Machine-learning estimates, not calculations

| crystal | functional | remark | work of separation [J/m²] |
|---|---|---|---|
| orthorhombic Ca3VN3(010)/rhombohedral ZnGeO3(0001) | surrogate r²SCAN+rVV10 | - | 2.03 |
| I4/mmm Pt2Si(100) on Pnma Sb2Se3(100) | surrogate r²SCAN+rVV10 | this method failed a lab check: work of separation | 0.96 |